Estimated by a model fitted to DFT

With ML-predicted r2SCAN+rVV10, we obtain for the rhombohedral Y2C(0001)/rhombohedral RbLaO2(0001) interface (remark: this method failed a lab check: work of separation) a work of separation W_sep of 0.27 J/m2.